Within ML-HSE06 + spin-orbit coupling, the In0.1875Ga0.8125As0.375Sb0.625/In0.0625Al0.6875Ga0.25As0.1875Sb0.8125 heterojunction, (001) orientation, at the in-plane lattice constant of GaSb (remark: this method failed a lab check) is found to have a conduction-band edge of the second layer above that of the first layer of 0.85 eV. The (10-13) facet of Ca3Zr4O4 (P-3m1) was studied in ML-r2SCAN, where its surface energy σ equals 1.22 J m⁻². IrGe in contact with β-Ga2O3(100) was studied in ML-r2SCAN, where its interfacial energy σ equals 1.68 J m⁻². Within ML-HSE06, Rb3Li4F12 (R-3m) is found to have an estimated band gap E_g of 1.14 eV. Within ML-r²SCAN+rVV10, RbNa2Sc3O6 (R3m) is found to have a shear modulus μ of 67 GPa. F(i) in Cu2HgSiTe3S (Cm) was studied in an ML model of the study of a defect (r²SCAN+rVV10, against HSE06's band edges) (remark: further charges may be stable), where its energy of formation of the defect with the Fermi energy at the gap centre, in the growth limit that favours it equals 1.39 eV. Within ML-r2SCAN, Lu2In (P63/mmc) is found to have a bulk modulus K of 63 GPa. Within ML-r2SCAN, Sr2Pd3BaZn4 (P-4m2) is found to have a shear modulus μ of 15.0 GPa. Within ML-HSE06, V(In) in InBSb2Se6 (C2) (remark: further charges may be stable) is found to have an acceptor ionization energy (0/-) of 0.18 eV. a-B0.51Ca0.49O0.913N0.228 was studied in ML-r²SCAN+rVV10 (remark: a learned potential made the glass), where its modulus of elasticity in tension equals 66 GPa. Within ML-r2SCAN, the (10-14) surface of NdAlO3 (R-3c) (remark: 4f levels left out) is found to have a VBM depth below vacuum of 6.70 eV. Li15Sc2Fe3As10O40 (C2/c) was studied in ML-r²SCAN+U and HSE06, where its static dielectric constant κ equals 9.8.